Estimated by a model fitted to DFT

[ML-predicted r2SCAN+rVV10] P-3m1 SnSe2(0001) on C2/m Sc2Si2O7(110): ideal work of separation (W_sep) = 0.32 J/m^2
[ML-predicted r2SCAN+rVV10] ScAs(100) grown on Ru2Si(001): ideal work of separation (W_sep) = 2.21 J/m^2
[ML-predicted r2SCAN+rVV10] ZrRh3(100) grown on Hf3Al3C5(0001): ideal work of separation (W_sep) = 4.66 J/m^2
[ML-predicted r2SCAN+rVV10] RuAl2(111) grown on BAs(110): ideal work of separation (W_sep) = 2.09 J/m^2
[ML-predicted r2SCAN+rVV10] Pbcn W2C(111) on P4/mbm YB4(001): ideal work of separation (W_sep) = 4.71 J/m^2
[ML-predicted r2SCAN+rVV10] Sr2Si(001) grown on NdPO4(010): ideal work of separation (W_sep) = 0.91 J/m^2
[ML-predicted r2SCAN+rVV10] Fe3Al(111) grown on PbI2(0001) (remark: this method failed a lab check: work of separation): ideal work of separation (W_sep) = 0.88 J/m^2
[ML-predicted r2SCAN+rVV10] Cmcm Zr3AlN(001) on Pm-3m ScPd3(111): ideal work of separation (W_sep) = 3.36 J/m^2
[ML-predicted r2SCAN+rVV10] I4/mcm TiSb2(101) on P4/nmm BiOI(001) (remark: this method failed a lab check: work of separation): ideal work of separation (W_sep) = 0.31 J/m^2
[ML-predicted r2SCAN+rVV10] Li2O(111) grown on Ag2GeS3(010): ideal work of separation (W_sep) = 0.73 J/m^2
[ML-predicted r2SCAN+rVV10] Fm-3m HfO2(111) on I41/amd TbPO4(100): ideal work of separation (W_sep) = 1.39 J/m^2
[ML-predicted r2SCAN+rVV10] Immm K2PtS2(001) on P63/mmc BaAgSb(0001): ideal work of separation (W_sep) = 0.92 J/m^2
[ML-predicted r2SCAN+rVV10] ZnIn2Te4(001) grown on cubic CdS(100): ideal work of separation (W_sep) = 0.79 J/m^2
[ML-predicted r2SCAN+rVV10] Pd(110) grown on Sr2PdO3(001) (remark: this method failed a lab check: work of separation): ideal work of separation (W_sep) = 1.6 J/m^2
[ML-predicted r2SCAN+rVV10] PbS(111) grown on Ba2PbO4(001): ideal work of separation (W_sep) = 0.56 J/m^2
[ML-predicted r2SCAN+rVV10] Co2MnSi(110) grown on ScPt(110): ideal work of separation (W_sep) = 3.35 J/m^2
[ML-predicted r2SCAN+rVV10] BaCO3(001) grown on RbHoSe2(10-11): ideal work of separation (W_sep) = 0.54 J/m^2
[ML-predicted r2SCAN+rVV10] TiB(001) grown on NiAl(110): ideal work of separation (W_sep) = 3.54 J/m^2
[ML-predicted r2SCAN+rVV10] Ni(111) on B-ended Ta2B(001) (CuAl2 structure) (remark: this method has passed no lab check, and failed one on pairs that react): separation work = 4.76 J/m^2
[ML-predicted r2SCAN+rVV10] Ta(100) grown on Rh(111): ideal work of separation (W_sep) = 5.67 J/m^2
[ML-predicted r2SCAN+rVV10] Ir3Ge7(110) grown on NaInSe2(10-14) (remark: this method failed a lab check: work of separation): ideal work of separation (W_sep) = 0.95 J/m^2
[ML-predicted r2SCAN+rVV10] LuRh2(111) grown on Sn(101): ideal work of separation (W_sep) = 2.98 J/m^2
[ML-predicted r2SCAN+rVV10] P4/mcc NbTe4(100) on Fm-3m Pd(111): ideal work of separation (W_sep) = 1.79 J/m^2
[ML-predicted r2SCAN+rVV10] AlN(10-10) grown on RuP2(001): ideal work of separation (W_sep) = 2.39 J/m^2